Q: What does ML-r2SCAN give for KFe12As4S2 (Cmm2)?
A: The Poisson ratio is 0.280.

Q: What does ML-r2SCAN give for YbMgPtH4 (P213)?
A: The Poisson ratio is 0.276.